Rough figures, taken from calculations and perturbed at random

HfO2 (Pca21), nearest-neighbor pair of substitutional Sr on the Hf sublattice and Si on the Hf site
functional: approximate HSE06
remark: the host may rearrange around Si_Hf–Sr_Hf(0)
E(0/-2) − E_VBM: 2.01 eV

α-Al2O3, La substituting for Al immediately neighbouring the F-on-O substitution
functional: approximate HSE06
+2/+1 charge-state transition energy above the VBM: 0.95 eV

wurtzite AlN, zinc atom occupying an aluminum site beside a Zn_Al substitution
functional: approximate HSE06
0/-1 charge-state transition energy above the VBM: 1.32 eV

wurtzite GaN, Be_Ga-Sc_Ga pair
functional: approximate HSE06
0/-1 ionization level above the VBM: 0.43 eV

h-BN (P63/mmc), complex of a N_B substitution and a vacancy on the B site
functional: approximate HSE06
remark: the host may rearrange around N_B–v_B(-3); N_B–v_B(-3) may not be converged
position of the -2/-3 level above the VBM: 4.34 eV

bixbyite In2O3, Al on In's site next to Si on In's site
functional: approximate HSE06
remark: the host may rearrange around Al_In–Si_In(+3)
transition level for +3/+2 relative to the VBM: -0.13 eV